Approximate values: calculated results with some random noise added.

With exchange and correlation described by approximate PBE0, the transition level above valence band (-2/-3) for Nb incorporated on the Zr sublattice next to Ca incorporated on the Zr sublattice (Nb_Zr–Ca_Zr) in monoclinic zirconia (P21/c, #14) is about 5.34 eV.
At the approximate r2SCAN level, the partition energy (inside Si less inside Si0.75Ge0.25) for the Si/Si0.75Ge0.25(001) heterostructure with Te replacing an interfacial Ge or Si atom (1.66×10¹⁴ cm⁻²) (remark: the alloy is an ordered stand-in) is -0.1 eV.
The approximate r2SCAN segregation energy at the deepest site for the O impurity in Ni at T = 700 K is about -1.8 eV.
The top of the highest hop in which the guest moves for Ir-vacancy-assisted migration of Ir-site Ag in Ir (iridium), according to approximate r2SCAN, is about 1.19 eV.
Note on F incorporated on the O sublattice next to C incorporated on the O sublattice (F_O–C_O) in alpha-alumina: transition level above valence band (+1/0) with approximate PBE0 is 3.21 eV.
Q: What is the approximate r2SCAN partition energy (inside Al0.25Ga0.75N less inside GaN) for an interstitial chlorine atom at the interface of Al0.25Ga0.75N grown on (0001)-oriented GaN (2.85×10¹⁴ cm⁻²) (remark: a nearly equal site gives another shift)? A: about 0.04 eV.
We consider the Sb impurity in Ti at T = 450 K, for which the approximate r2SCAN free energy of segregation to grain boundaries is about -0.46 eV.
Using approximate r2SCAN (VASP, relaxed), we find that the shift of the electron barrier for As substituting for Si in plane 3 (site 4, 4 Si neighbors) at the a-Ti0.50Si0.50/Si interface, sample 14 is about 0.14 eV.
If approximate r2SCAN+rVV10 with HSE06 band edges is used for the rhombohedral MoS2(0001)/monoclinic Ta2O5(100) interface, the resulting valence offset (film less substrate) is about 2.5 eV.
